# Values estimated by a neural network for possibly hypothetical materials (not simulated directly)

When Pm-3m Sc3InN(100) on Fm-3m SrS(100) is calculated with ML-r2SCAN+rVV10 with HSE06 band edges (remark: this method failed a lab check), the electron barrier is 0.3 eV. When a Hf3Ge2(100) (P4/mbm)/silicon(100) (Fd-3m) stack is calculated with ML-r2SCAN+rVV10 with HSE06 band edges (remark: this method failed a lab check), the electron barrier is 0.5 eV. We ran ML-r2SCAN+rVV10 with HSE06 band edges on a Pm(0001) (P6_3/mmc)/aluminum antimonide (110) (F-43m) stack (remark: this method failed a lab check; 4f levels left out) and found that its electron barrier is 0.8 eV. We ran ML-r2SCAN+rVV10 with HSE06 band edges on a rhenium(0001) (P6_3/mmc)/zinc gallium selenide (100) (I-4) stack (remark: this method failed a lab check) and found that its electron barrier is 1.4 eV. We ran ML-r2SCAN+rVV10 with HSE06 band edges on a zirconium dihydride (112) (I4/mmm)/thallium fluoride (100) (Pbcm) stack (remark: this method failed a lab check) and found that its electron barrier is 0.1 eV. When a silver(100) (Fm-3m)/gadolinium scandate (001) (Pnma) stack is calculated with ML-r2SCAN+rVV10 with HSE06 band edges (remark: this method failed a lab check; 4f levels left out), the electron barrier is 3.5 eV. When a tantalum disilicide (10-10) (P6_422)/SiGe(110) (F-43m) stack is calculated with ML-r2SCAN+rVV10 with HSE06 band edges (remark: this method failed a lab check), the electron barrier is 0.9 eV. We ran ML-r2SCAN+rVV10 with HSE06 band edges on an YZn(100) (Pm-3m)/potassium chloride (100) (Fm-3m) stack (remark: this method failed a lab check) and found that its electron barrier is 1.1 eV. When a cobalt monogermanide (001) (C2/m)/zinc monoarsenide (100) (Pbca) stack is calculated with ML-r2SCAN+rVV10 with HSE06 band edges (remark: this method failed a lab check), the electron barrier is 0.8 eV. We ran ML-r2SCAN+rVV10 with HSE06 band edges on a tantalum disulfide (0001) (P6_3/mmc)/aluminum phosphide (110) (F-43m) stack (remark: this method failed a lab check) and found that its electron barrier is 1.1 eV. We ran ML-r2SCAN+rVV10 with HSE06 band edges on a cobalt disilicide (111) (Fm-3m)/RbDyS2(10-14) (R-3m) stack (remark: this method failed a lab check; 4f levels left out) and found that its electron barrier is 1.1 eV. We ran ML-r2SCAN+rVV10 with HSE06 band edges on Fddd TiSi2(001) on I-42d AgAlSe2(101) (remark: this method failed a lab check) and found that its electron barrier is 0.8 eV. We ran ML-r2SCAN+rVV10 with HSE06 band edges on a PdCoO2(01-12) (R-3m)/zinc aluminate (100) (Fd-3m) stack, fit 4 (remark: this method failed a lab check) and found that its electron barrier is 2.7 eV. When a nickel ditelluride (0001) (P-3m1)/Ba2ZrO4(001) (I4/mmm) stack is calculated with ML-r2SCAN+rVV10 with HSE06 band edges (remark: this method failed a lab check), the electron barrier is 3.5 eV. We ran ML-r2SCAN+rVV10 with HSE06 band edges on a scandium antimonide (100) (Fm-3m)/aluminum antimonide (100) (F-43m) stack (remark: this method failed a lab check) and found that its electron barrier is 1.3 eV. When an iron platinum (001) (P4/mmm)/thorium(IV) nitride (0001) (R-3m) stack is calculated with ML-r2SCAN+rVV10 with HSE06 band edges (remark: this method failed a lab check), the electron barrier is 0.7 eV. When Pbam Y4C5(110) on R-3c LaAlO3(01-12) is calculated with ML-r2SCAN+rVV10 with HSE06 band edges (remark: this method failed a lab check), the electron barrier is 1.8 eV. We ran ML-r2SCAN+rVV10 with HSE06 band edges on an erbium antimonide (100) (Fm-3m)/Cu3AsS4(010) (Pmn2_1) stack (remark: this method failed a lab check; 4f levels left out) and found that its electron barrier is 0.3 eV. When a SrSn(010) (Cmcm)/silicon(111) (Fd-3m) stack is calculated with ML-r2SCAN+rVV10 with HSE06 band edges (remark: this method failed a lab check), the electron barrier is 0.7 eV. We ran ML-r2SCAN+rVV10 with HSE06 band edges on an AuSn(10-10) (P6_3/mmc)/calcium stannate (001) (Pnma) stack (remark: this method failed a lab check) and found that its electron barrier is 0.7 eV. We ran ML-r2SCAN+rVV10 with HSE06 band edges on a hafnium carbide (100) (Fm-3m)/titanium dioxide (110) (P4_2/mnm) stack, fit 2 (remark: this method failed a lab check) and found that its electron barrier is 0.5 eV. When P42/mnm IrO2(110) on P63mc AlN(11-20) is calculated with ML-r2SCAN+rVV10 with HSE06 band edges (remark: this method failed a lab check), the electron barrier is 3.8 eV. When P41212 Ti5Si4(001) on P-31m Li2ZrF6(10-10) is calculated with ML-r2SCAN+rVV10 with HSE06 band edges (remark: this method failed a lab check), the electron barrier is 1.4 eV. When a platinum(111) (Fm-3m)/potassium bismuth sulfide (10-14) (R-3m) stack is calculated with ML-r2SCAN+rVV10 with HSE06 band edges (remark: this method failed a lab check), the electron barrier is 0.2 eV. When a nickel antimonide (10-10) (P6_3/mmc)/zinc telluride (110) (F-43m) stack is calculated with ML-r2SCAN+rVV10 with HSE06 band edges (remark: this method failed a lab check), the electron barrier is 1.3 eV. We ran ML-r2SCAN+rVV10 with HSE06 band edges on P213 CoSi(100) on F-43m CdSe(110) (remark: this method failed a lab check) and found that its electron barrier is 0.0 eV. We ran ML-r2SCAN+rVV10 with HSE06 band edges on a gold(100) (Fm-3m)/CaAgP(10-10) (P-62m) stack (remark: this method failed a lab check) and found that its electron barrier is 0.2 eV. When a molybdenum mononitride (11-20) (P6_3mc)/palladium diselenide (001) (Pbca) stack is calculated with ML-r2SCAN+rVV10 with HSE06 band edges (remark: this method failed a lab check), the electron barrier is 0.3 eV. When a zirconium silicon sulfide (001) (P4/nmm)/dicopper tin trisulfide (010) (Cc) stack is calculated with ML-r2SCAN+rVV10 with HSE06 band edges (remark: this method failed a lab check), the electron barrier is 0.0 eV. We ran ML-r2SCAN+rVV10 with HSE06 band edges on a praseodymium dihydride (110) (Fm-3m)/Cu3VS4(100) (P-43m) stack (remark: this method failed a lab check; 4f levels left out) and found that its electron barrier is 0.4 eV. We ran ML-r2SCAN+rVV10 with HSE06 band edges on a tantalum dioxide (110) (P4_2/mnm)/barium trisulfide (001) (P-42_1m) stack (remark: this method failed a lab check) and found that its electron barrier is 0.8 eV. When P-62m TaN(10-11) on P63/mmc WSe2(0001) is calculated with ML-r2SCAN+rVV10 with HSE06 band edges (remark: this method failed a lab check), the electron barrier is 0.4 eV.